Formula; Space group; Method; Second-order elastic constant C12 [GPa]
Zr2As3Ir12Pt3Se8; P2/m; ML-r²SCAN; 119
NaTi4W18Bi4; P4/mmm; ML-r²SCAN; 80
Sr4Gd2Mo5O15; Cc; ML-r²SCAN; 102
In10Ag5SbTe22Au2; F-43m; ML-r²SCAN+rVV10; 41
Ba2Na3IrO20; P-1; ML-r²SCAN+U; 21
RuAs2; Pnnm; ML-r²SCAN; 102
SrAu3Ga2; C2/m; ML-r²SCAN; 62
NdZrAl6; P4/mmm; ML-r²SCAN; 47
Cu3TaTe3Se; R3m; ML-r²SCAN+rVV10 and r²SCAN; 21
Zr3H5LiO2; I2_12_12_1; ML-r²SCAN+rVV10; 80
Yb3Lu3Au2O12; R-3; ML-r²SCAN; 121
Tb3ErP3; I-43d; ML-r²SCAN+rVV10; 48